Rough figures, taken from calculations and perturbed at random

1. wurtzite GaN (P63mc), As on N's site next to Li on Ga's site: approximate hybrid DFT (HSE06) (remark: As_N–Li_Ga can rearrange into a lower defect) binding energy (positive if they attract) (As_N(+1) + Li_Ga(0) → As_N–Li_Ga(+1)) 2.95 eV
2. disilicon dinitride oxide (Cmc2₁), P–H defect pair (P_Si–Hᵢ): approximate hybrid DFT (HSE06) (remark: P_Si–H_i(+2) is lower with its parts further apart) transition level below conduction band (+2/0) 4.35 eV
3. aluminum nitride (P6₃mc), interstitial Au (Auᵢ) diffusion, wurtzite, charge state +1: approximate hybrid DFT (HSE06) migration barrier (within the (0 0 1) plane) 1.35 eV
4. beta-silicon nitride, H–O defect pair (Hᵢ–Oᵢ): approximate hybrid DFT (HSE06) (remark: the host may rearrange around H_i–O_i(-1)) transition level above valence band (+1/-1) 1.08 eV
5. MoS2 (P63/mmc), F migration by the interstitial mechanism, bulk 2H, charge -1: approximate hybrid DFT (HSE06) (remark: r2SCAN's barrier changed by -0.11 eV from the smaller supercell to the larger, so it may not be converged in the cell's size) migration barrier (within the (0 0 1) plane) 0.58 eV
6. c-boron nitride, C–O defect pair (C_B–O_N): approximate hybrid DFT (HSE06) (remark: C_B–O_N(-3) has rearranged away from the named sites; some electrons of C_B–O_N(-3) may be the host's own) transition level above valence band (-1/-3) 5.39 eV
7. tetragonal rutile tin dioxide, F–N defect pair (F_O–N_O): approximate hybrid DFT (HSE06) binding energy (positive if they attract) (between neutral defects) 1.2 eV
8. cuprous oxide (Pn3̄m), Na–Zn defect pair (Na_Cu–Zn_Cu): approximate hybrid DFT (HSE06) transition level below conduction band (+1/0) 1.01 eV
9. germanium dioxide (P3₁21), interstitial Ni (Niᵢ) diffusion, α-quartz, charge state +1, unpaired electrons: 1: approximate DFT (r2SCAN) migration barrier (along [0 0 1]) 0.55 eV
10. hafnium silicate (I4₁/amd), Ti–vacancy defect pair (Ti_Hf–V_Hf): approximate hybrid DFT (HSE06) (remark: Ti_Hf–v_Hf(-4) may not be converged) transition level above valence band (-2/-4) 2.07 eV
11. zirconium silicate (I4₁/amd), interstitial Co (Coᵢ) diffusion, zircon-type, charge state +3: approximate DFT (r2SCAN) (remark: At the highest saddle the closed shell isn't the lowest electronic state; If the spin changes on the way, to 4 unpaired electrons, the barrier in r2SCAN could be as low as 1.07 eV; If the spin changes on the way, to 4 unpaired electrons, the barrier in HSE06 could be as low as 0.86 eV; If the spin changes on the way, to 2 unpaired electrons, the barrier in r2SCAN in the smaller cell could be as low as 1.23 eV) migration barrier (along [0 0 1]) 2.22 eV
12. HfZrO4 (Pc), C on O's site next to Sr on Hf's site, an ordered alloy: approximate hybrid DFT (HSE06) transition level above valence band (-3/-4) 3.53 eV